According to ML-r2SCAN, Ba4RhAs (P4/mmm) has a shear modulus of 9.2 GPa.
According to ML-HSE06+D3, In₄Ga₂As₃P₃ (I4̄2d) has an estimated energy band gap of 1.13 eV.
At the ML-r2SCAN level, intermetallic PtCu₂Zn₅ (I4/mmm) shows an unscreened plasma frequency of 7.70 eV.
According to an ML model of a learned potential, Se₄₄S₂₈Sb₁₄Al₁₄ glass has a ρ of 3.98 g/cm³.
At the ML model of the study of adsorption in HSE06+D4 (starting from r2SCAN's structures) level, the (122) surface of Sr2PtAu3 (Pmm2) shows an E_ads of OH (HSE06+D4) of -0.85 eV.
At the ML-r2SCAN with HSE06 band edges level, Si on Tm's site in Tm2Ti2O7 (Fd-3m) (in the growth that favours it most) (remark: further charges may be stable) shows a formation energy (E_F = E_g/2) of 0.56 eV.
At the ML-r2SCAN+D4 level, the (110) surface of VAsSe (P213) shows a valence band maximum below the vacuum level of 5.22 eV.
At the ML-r2SCAN level, GaSeInS₄ (Amm2) (at T = 300 K) shows a monoisotopic lattice thermal conductivity of 3.3 W m-1 K-1.